rhombohedral GaCo3La2 (R-3m, rhombohedral) / ML-r²SCAN / intraband plasma frequency: 2.9 eV